Surrogate-model predictions

estimated hybrid DFT (HSE06) gives a pair made of a B dopant on a C site and the Be interstitial in 4H-SiC a binding energy (positive if they attract) (between neutral defects) of 2.33 eV. estimated hybrid DFT (HSE06) gives a pair made of an Al dopant on a Hf site and an O self-interstitial in baddeleyite-type HfO2 (remark: shallow levels aren't counted) a transition level above valence band (0/-1) of 1.48 eV. estimated DFT (r2SCAN) predicts that Cr migration by the interstitial mechanism in GeO2 (P3121) (α-quartz, charge +4) has a migration barrier of 1.04 eV. surrogate hybrid DFT (HSE06) gives a pair made of a vacant Ga site and the K interstitial in GaN a binding energy (positive if they attract) (v_Ga(-3) + K_i(+1) → v_Ga–K_i(-2)) of 3.15 eV. surrogate hybrid DFT (HSE06) gives a pair made of a Cl dopant on an O site and the Co interstitial in alpha-Al2O3 (R-3c, No. 167) a binding energy (positive if they attract) (Cl_O(+1) + Co_i(+3) → Cl_O–Co_i(+4)) of -1 eV. estimated hybrid DFT (HSE06) predicts that a pair made of a Ca dopant on a Zn site and a S dopant on an O site in ZnO has a binding energy (positive if they attract) (Ca_Zn(0) + S_O(+2) → Ca_Zn–S_O(+2)) of 0.08 eV. ML-hybrid DFT (HSE06) gives a pair made of a Cl dopant on a S site and the Ni interstitial in molybdenite (MoS2) (P6_3/mmc, No. 194) a binding energy (positive if they attract) (Cl_S(0) + Ni_i(0) + e⁻ → Cl_S–Ni_i(-1)) of 0.1 eV. ML-estimated hybrid DFT (HSE06) gives a pair made of a Mo dopant on a Ga site and a Zr dopant on a Ga site in β-Ga2O3 (C2/m, No. 12) a binding energy (positive if they attract) (Mo_Ga(+2) + Zr_Ga(+1) → Mo_Ga–Zr_Ga(+3)) of -0.67 eV.